All values below are estimates from a machine-learned model of what the named method would give, not calculations or measurements. Some random noise has been added.

Here the pair binding energy (positive = bound) for neutral pair from neutral constituents for a Cr–Al defect pair (Cr_Ga–Al_i) in alpha-gallium nitride is given by ML-HSE06 as 0.09 eV.
ML-HSE06 pairing energy (neutral defects, positive if bound) for B on Ga's site next to interstitial Ta in zinc-blende GaAs (F-43m): 0.7 eV.
For B on Al's site next to interstitial Al in α-Al2O3 (R-3c), ML-HSE06 gives the binding energy (positive if they attract) (between neutral defects) as about 2.93 eV.
With ML-r²SCAN, the relaxed work of adhesion for an interface holding O impurities at 1.3e15 cm⁻² between Sb(0001) and TiO₂(110) (rutile type) (remark: not checked against measurements) is 0.0 J/m2.
Method: ML-r²SCAN; property: dopant segregation energy; structure: substitutional Zn on the Si site in the interfacial region of Sb (arsenic type)/SiGe(110) (remark: an idealized interface); value: -0.9 eV.
As for As on O's site next to Be on Ce's site in ceria (CeO2) (Fm-3m), the complex binding energy (positive = bound) for neutral defects with ML-HSE06 comes out at 3.9 eV.
Note that the ML-HSE06 pair binding energy for neutral defects (positive means attraction) for the Al–Br complex (AlSi–BrGe) in zinc-blende SiGe (F-43m, modeled as an ordered alloy) is 2.1 eV.
Applied to a vacancy with three Bi and one N on neighbouring lattice sites in diamond cubic Si (Fd-3m), ML-HSE06 gives the total association energy (energy released when the vacancy and all dopants come together, all species neutral) as 8.1 eV.
Here the total binding energy (neutral cluster relative to all its separate neutral parts, positive if bound) for the vacancy-centred GaB3V cluster in α-Ge is given by ML-HSE06 as 0.8 eV.
In the case of a-La₀.₈Si₀.₂O₁.₆ on Si(001) with an extra Li atom between lattice sites at the interface (remark: an idealized interface; a learned potential made the glass), the segregation energy (final minus initial energy as the dopant leaves the semiconductor interior for the best interface site) from ML-r²SCAN is -0.6 eV.
Entry for NiAl(110) deposited over an amount of N equivalent to 1/2 ML on B-terminated aluminium diboride-type ZrB₂(0001) (remark: this method has passed no lab check, and failed one on pairs that react): ML-r2SCAN+rVV10 work of separation (relaxed separated slabs minus the joined interface, per unit area, with the impurity on its preferred side) = 2.1 J/m2.
Here the relaxed work of adhesion for the Al₃Sc(111)-on-rock salt-type ZrC(001) interface carrying N impurities at 8.3e14 cm⁻² (remark: this method has passed no lab check, and failed one on pairs that react) is given by ML-r2SCAN+rVV10 as 1.23 J/m2.
Q: What is the ML-r2SCAN+rVV10 interfacial work of separation for Ag(111) bonded to Zr-terminated orthorhombic perovskite-type CaZrO₃(010) with a sheet density of 1.2e15 F atoms per cm² in between (remark: this method failed a lab check: a work of adhesion's change between two substrates)? A: 1.5 J/m2.
